Surrogate-model predictions for real and hypothetical materials (not first-principles results)

When amorphous Ge₀.₁₁Te₀.₃₃Se₀.₅₆ is calculated with ML-r2SCAN+rVV10 (remark: a learned potential made the glass), the formation energy per atom (E_form) is 0.00 eV atom⁻¹. We ran ML-r2SCAN+rVV10 on amorphous Hf₀.₄₉Al₀.₄₄Y₀.₀₇O₁.₇₄₅ (remark: a learned potential made the glass) and found that its formation energy per atom (E_form) is -3.54 eV atom⁻¹. When amorphous Zr₀.₅₆Si₀.₄₄O₂ is calculated with ML-r2SCAN+rVV10 (remark: a learned potential made the glass), the formation energy per atom (E_form) is -3.32 eV atom⁻¹. We ran ML-r2SCAN+rVV10 on amorphous Zr₀.₉₁Lu₀.₀₉O₁.₉₅₅ (remark: a learned potential made the glass) and found that its formation energy per atom (E_form) is -3.68 eV atom⁻¹. When amorphous Co₀.₄₅In₀.₀₇B₀.₄₈ is calculated with ML-DFT (r2SCAN) (remark: a learned potential made the glass), the formation energy per atom (E_form) is 0.02 eV atom⁻¹. When amorphous Zr₀.₄₄Ta₀.₄₁Y₀.₁₅O₂.₁₃ is calculated with ML-r2SCAN+rVV10 (remark: a learned potential made the glass), the formation energy per atom (E_form) is -3.43 eV atom⁻¹. When amorphous Ti₀.₇₉Sr₀.₁₆Ta₀.₀₅O₁.₈₆₅ is calculated with ML-r2SCAN+rVV10 (remark: a learned potential made the glass), the formation energy per atom (E_form) is -3.34 eV atom⁻¹. We ran ML-r2SCAN+rVV10 on amorphous In₀.₂Ga₀.₁₂Sb₀.₄₃S₀.₂₅ (remark: a learned potential made the glass) and found that its formation energy per atom (E_form) is -0.22 eV atom⁻¹. We ran ML-r2SCAN+rVV10 on amorphous BBiTaOxNy (B:Bi:Ta = 42:36:22, O:N = 68:32) (remark: a learned potential made the glass) and found that its formation energy per atom (E_form) is -1.79 eV atom⁻¹. When amorphous Si₀.₅₄N₀.₄₂O₀.₀₄ (mass density 2.788 g cm⁻³) is calculated with ML-r2SCAN+rVV10 (remark: a learned potential made the glass), the formation energy per atom (E_form) is -0.86 eV atom⁻¹. We ran ML-r2SCAN+rVV10 on amorphous Zr₀.₈₁W₀.₁₄In₀.₀₅O₂.₁₁₅ (remark: a learned potential made the glass) and found that its formation energy per atom (E_form) is -3.33 eV atom⁻¹. We ran ML-r2SCAN+rVV10 on amorphous Hf₀.₆₁Mg₀.₂₉Y₀.₁O₁.₆₆ (remark: a learned potential made the glass) and found that its formation energy per atom (E_form) is -3.57 eV atom⁻¹.